Estimates, from a fitted model

Example 2.3. Ca0.94Ge0.98Te1.02O6 has an ML-estimated electronic dielectric constant of 3.6.
Using In0.59Ga0.41P? Its ML-estimated optical dielectric constant is 8.2.